# Surrogate-model predictions for real and hypothetical materials

ML-DFT-HSE06 run on Li2YLaGe2 (P-4m2) finished: estimated energy gap = 0.22 eV